RaSiP2 (C2/c), P vacancy | ML-DFT-HSE06 (remark: further charges may be stable) | E(0/-) - E_VBM 1.37 eV